Machine-learning estimates for possibly hypothetical materials.

With ML-DFT (r2SCAN), we obtain for YAl₇N₈ (space group Cm) an orientation-averaged linear expansion coefficient α(300 K) of 3.5 ppm/K. Calculations on Sr3GaP3 (space group Cmce) with ML-DFT (r2SCAN) yield a conduction-band effective mass of 0.53 m_e. With ML-r2SCAN+rVV10, we obtain for K₂Ag₂CeSe₄ (space group C2/m) a mh* of 1.26 m_e. Calculations on Au₈Sb (space group I4/mmm) with ML-DFT (r2SCAN) yield an intraband plasma frequency of 5.81 eV. With ML-DFT (r2SCAN), we obtain for Cu solute in Ti at 700 K a Gibbs free energy of grain boundary segregation of -0.41 eV. With ML-r2SCAN+rVV10, we obtain for Ba5Re3O15Br (space group P63cm) an estimated band gap of 2.92 eV. With ML-DFT (r2SCAN), we obtain for Pd6Ag5Sn (space group P2/m) a rigidity modulus of 42.9 GPa. Calculations on the β-(AlₓGa₁₋ₓ)₂O₃ (x = 0.375)–β-Al₁.₂₅In₀.₂₅Ga₀.₅O₃ heterointerface, pseudomorphic on β-Al₀.₂₅Ga₁.₇₅O₃(010) with an ML model of a dielectric-dependent hybrid + SOC (remark: this method failed a lab check) yield a hole barrier from the first layer into the second layer of 0.16 eV. With ML-DFT (r2SCAN), we obtain for amorphous Al58Y42 oxynitride with 12% N (remark: a learned potential made the glass) an energy of formation of -3.12 eV per atom. Calculations on the (10-1) surface of Sr3Ce2HfAs6 (space group C2/m) with ML-r2SCAN+rVV10 yield a surface energy of 0.76 J m-2. Calculations on amorphous Zr78Al19Y3 oxynitride with 50% N with ML-DFT (r2SCAN) (remark: a learned potential made the glass) yield a static dielectric constant of 25.7. With ML-r2SCAN+rVV10, we obtain for the (100) face of ordered Hf₀.₇₅Ti₀.₂₅O₂ (space group Fmm2) a surface energy of 1.62 J m-2. With ML-DFT (r2SCAN), we obtain for SrPt₂Zn (space group R-3m) an intraband plasma frequency of 4.36 eV. With ML-r2SCAN+rVV10, we obtain for 1L-α-In₂Se₃ (tetrahedral In down) supported on As(01-12) an ideal work of separation (unrelaxed) of 0.28 J m-2. Calculations on ZnAlIO₆ (space group P4₂nm) with ML-DFT (r2SCAN) yield an estimated band gap of 1.75 eV. Calculations on the (100) face of Fe₃InB (space group Pm-3m) with ML-DFT (r2SCAN) yield an OH adsorption energy using the regularized-restored SCAN (r²SCAN) functional of -0.72 eV.